Estimated by a model fitted to DFT

formula	system	theory	remark	E(+4/+5) - E_VBM [eV]
monoclinic Ga2O3	As_{O}–V_{Ga} complex	estimated HSE	shallow levels aren't counted	0.9